{"compound": "Pm-3m HfIr3(100) on P6/mmm TaB2(0001), fit 3", "method": "ML-r2SCAN+rVV10", "remark": "this method failed a lab check", "ideal work of separation (W_sep) [J m⁻²]": 6.73}
{"compound": "amorphous Bi0.75Ti0.13Ta0.12OxNy (N/(N+O) = 0.71)", "method": "ML-r2SCAN+rVV10", "remark": "a learned potential made the glass", "formation energy [eV atom⁻¹]": -0.83}
{"compound": "HfMo2", "space_group": "P2_1/m, No. 11", "method": "ML-r2SCAN", "electron-phonon resistivity at 300 K [μΩ-cm]": 20.1}
{"compound": "LiCrGeS3", "space_group": "Cmcm, No. 63", "method": "ML-r2SCAN", "electron effective mass m* [m_e]": 1.37}
{"compound": "C21H14O2S", "space_group": "P2_1, No. 4", "method": "ML-r2SCAN+U", "ΔHf [eV atom⁻¹]": -0.05}
{"compound": "lead selenite", "space_group": "R3m, No. 160", "method": "ML-r2SCAN", "low-frequency dielectric constant": 28.8}
{"compound": "BaPdZn3", "space_group": "Imma, No. 74", "method": "ML-r2SCAN", "estimated electronic band gap [eV]": 0.00}
{"compound": "amorphous Ag18Ga24Se54Te4", "method": "ML-r2SCAN+rVV10", "remark": "a learned potential made the glass", "mass density (ρ) [g/cm³]": 5.57}
{"compound": "CaC12O2H8Cl", "space_group": "C2", "method": "ML-r2SCAN and r2SCAN+rVV10", "high-frequency dielectric constant": 3.23}
{"compound": "Na5Sb", "space_group": "Cmmm, No. 65", "method": "ML-r2SCAN", "estimated electronic band gap [eV]": 0.00}
{"compound": "Sc2MnZnC", "space_group": "P4/mmm, No. 123", "method": "ML-r2SCAN", "ΔHf [eV atom⁻¹]": -0.46}
{"compound": "La2Zn3Sn", "space_group": "Fmmm, No. 69", "method": "ML-r2SCAN", "compression modulus [GPa]": 62}
{"compound": "Sr3Ta4Nb2Se18", "space_group": "C2/m, No. 12", "method": "ML-r2SCAN", "high-frequency dielectric constant": 9.5}
{"compound": "KOsOBr4", "space_group": "C2/m", "system": "(31-1) surface, from the bulk band edges", "method": "ML-r2SCAN", "valence band maximum below the vacuum level [eV]": 6.17}
{"compound": "Sc(0001) on a RuSi(110) substrate", "method": "ML-r2SCAN+rVV10", "remark": "this method failed a lab check", "separation work [J m⁻²]": 3.91}
{"compound": "Bi2Cr3O12", "space_group": "C2/c, No. 15", "method": "ML-HSE06", "high-frequency dielectric constant": 4.76}
{"compound": "Cs2NaFeCl6", "space_group": "Fm-3m", "method": "ML-HSE06", "high-frequency dielectric constant": 3.03}
{"compound": "AlCr2GeS6", "space_group": "R3, No. 146", "method": "ML-HSE06", "estimated electronic band gap [eV]": 0.67}
{"compound": "amorphous Hf70Ta22Zr8 oxide", "method": "ML-r2SCAN+rVV10", "remark": "a learned potential made the glass", "formation energy [eV atom⁻¹]": -3.57}
{"compound": "Rh2P on an InGaP2(110) substrate", "method": "ML-r2SCAN", "interfacial energy per unit area (γ_int) [J m⁻²]": 0.77}
{"compound": "WPt2Ge3", "space_group": "Pmc2_1, No. 26", "system": "neutral vacancy on the platinum sublattice, Pt-rich", "method": "ML-r2SCAN", "defect formation enthalpy ΔHf [eV]": 1.67}
{"compound": "Ca2Al2O5(010) [Ima2]/AlB2(0001) [P6/mmm]", "method": "ML-r2SCAN+rVV10", "remark": "this method failed a lab check", "ideal work of separation (W_sep) [J m⁻²]": 1.92}
{"compound": "Zn3Mo2O9(001) [P2_1/m]/InGaAs2(100) [P-4m2] [zincblende (110)]", "method": "ML-r2SCAN+rVV10", "remark": "this method failed a lab check", "ideal work of separation (W_sep) [J m⁻²]": 0.64}
{"compound": "Na3Sr2La2Nb4O14", "space_group": "Fmmm", "method": "ML-HSE06", "estimated electronic band gap [eV]": 0.00}
{"compound": "CuCo2Te8", "space_group": "Cmmm, No. 65", "method": "ML-r2SCAN", "shear modulus of elasticity [GPa]": 26.8}
{"compound": "Cs2Sn2Se3", "space_group": "P213", "system": "Sn on Se's site", "method": "ML-DD-RSH-CAM", "remark": "further charges may be stable", "(+/0) charge transition level above the VBM [eV]": 1.14}
{"compound": "Y6B17PdO36", "space_group": "P1, No. 1", "method": "ML-r2SCAN", "compression modulus [GPa]": 88}
{"compound": "Cs2HgO2(101) [I4/mmm] grown on TiO2(101) [P4_2/mnm]", "method": "ML-r2SCAN+rVV10 with HSE06 band edges", "valence-band edge of Cs2HgO2 above that of TiO2 [eV]": 2.31}
{"compound": "Ba5Co5O14", "space_group": "P2_1, No. 4", "method": "ML-r2SCAN", "low-frequency dielectric constant": 18.6}
{"compound": "LaxY1−xScO3 (x = 0.5)/CaxPb1−xSnO3 (x = 0.5), pseudomorphic on SrTiO3(001)", "method": "an ML model of a dielectric-dependent hybrid + SOC", "remark": "this method failed a lab check", "conduction-band edge of Ca0.5Pb0.5SnO3 above that of La0.5Y0.5ScO3 [eV]": -2.19}
{"compound": "AlNi6Sn", "space_group": "P4/mmm, No. 123", "method": "ML-r2SCAN", "estimated electronic band gap [eV]": 0.00}
{"compound": "K2Pt(OH)6 (2L)", "method": "ML-r2SCAN+rVV10", "remark": "this method failed a lab check", "work of adhesion (Wad) [J m⁻²]": 0.557}